Estimated by a model fitted to DFT

La(0001) [P6₃/mmc] deposited on Re(0001) [P6₃/mmc] by surrogate r2SCAN+rVV10 → separation work 3.35 J m⁻²
HfMo₂(100) [Fd3̄m] deposited on CaTiO₃(001) [Pnma] by surrogate r2SCAN+rVV10 (remark: this method failed a lab check: work of separation) → separation work 2.43 J m⁻²
Cmcm Zr3AlN(001) on P63/mmc Ho(10-11) by surrogate r2SCAN+rVV10 → separation work 2.65 J m⁻²
NbO(100) [Pm3̄m] deposited on CsAu(100) [Pm3̄m] by surrogate r2SCAN+rVV10 (remark: this method failed a lab check: work of separation) → separation work 1.41 J m⁻²